Surrogate-model predictions:

When C2 O2 Ta3(01-17) surface in #164 is calculated with ML-r2SCAN+rVV10, the E_surf is 1.68 J/m^2.
We ran ML-r2SCAN on amorphous W56N44 (remark: a learned potential made the glass) and found that its mass density (ρ) is 14.75 g/cm³.
We ran ML-r2SCAN on Ba12 O36 Pt6 Ti1 Zr5 in #12 (remark: without LO-TO splitting) and found that its highest optical phonon frequency at Γ is 792 cm-1.
We ran ML-r2SCAN+rVV10 on hexagonal tungsten diselenide (0001) on an orthorhombic Si2CN4(100) substrate (remark: this method failed a lab check) and found that its work of interfacial separation is 0.26 J/m^2.
When BaMnN2 in P21/c is calculated with ML-r2SCAN (remark: without LO-TO splitting), the highest optical phonon frequency at Γ is 728 cm-1.
We ran ML-r2SCAN+U and HSE06 on Mo2 Na1 O12 Sb3 in #5 and found that its high-frequency dielectric constant is 4.47.
When Au1 Ni3 Sr1 Zn5 in #139 is calculated with ML-r2SCAN, the E_form is -0.24 eV per atom.
We ran ML-r2SCAN on a learned potential's paths on Ag vacancy (V_Ag) diffusion in Ag3 Ir3 Nd6 Ni1 in #194 (path: the easiest) and found that its migration barrier is 0.99 eV.
We ran ML-r2SCAN on the a-SiO2/a-HfO2 interface with Rb–Sm oxide interlayer (cation ratio 50:50) (remark: a learned potential made the glass; this method failed a lab check; the HfO2 is largely crystalline) and found that its threshold voltage shift is -1.257 V.
When a-As49Te51 is calculated with ML-HSE06 (remark: a learned potential made the glass), the predicted gap without tail states is 1.35 eV.
We ran ML-r2SCAN on C1 Ge2 Mn12 N3 Zn2 in #160 and found that its E_form is -0.26 eV per atom.
When Ag3 Hg3 O2 Rb12 S2(11-1) surface in #8 is calculated with ML-r2SCAN+rVV10, the work function is 1.94 eV.
When Fe1 La1 O6 Sr2 in #14 is calculated with ML-r2SCAN, the shear modulus μ is 53 GPa.
When the La0.5Bi0.5Al0.75Sc0.25O3–calcium hafnate heterointerface on SrTiO3(001) is calculated with an ML model of a dielectric-dependent hybrid+SOC (remark: this method failed a lab check), the VBO (first layer − the second layer) is 0.65 eV.
We ran ML-r2SCAN on a largely disordered Ag3Ti electrode on a-Al2O3 (remark: a learned potential made the glass; this method failed a lab check) and found that its effective metal work function is 4.00 eV.
When O migration by the vacancy mechanism in K24Ir8O33 in Cmm2 (charge: 2, path: the easiest) is calculated with ML-r2SCAN on a learned potential's paths, the migration barrier is 1.11 eV.